However they are worded, all statements below give machine-learned estimates of the named method's results, not calculations or measurements. Some random noise has been added.

The relaxed interfacial work of separation obtained with ML-estimated r2SCAN for the Pt(111)/MgAl2O4(001) (spinel structure) boundary decorated with Cl at a dose of 8.4e14 cm^-2 (remark: not checked against measurements) is 0.15 J/m².
The value we adopt for the ML-estimated r2SCAN+rVV10 interfacial work of separation of a film of Sn(100) on Si3N4(0001) (β-silicon nitride structure) with 2.7e14 O atoms per square centimetre at the interface (remark: this method failed its lab check) is 1.1 J/m2.
In the ML-estimated r2SCAN description of the Y(0001)-on-rock salt-type HfC(001) interface carrying Zr at 1.11 monolayer coverage (remark: not checked against measurements), the relaxed work of separation (cost per unit area of detaching the film, with the impurity on the more favourable face) is about 2.31 J/m².
Modelling the interface between Ca(111) and aluminium diboride-type ScB2(10-11) containing 9.6 atoms/nm² of O (remark: this method has passed no lab check, and failed one on pairs that react) with ML-estimated r2SCAN+rVV10, one finds that the relaxed work of separation is 1.34 J/m2.
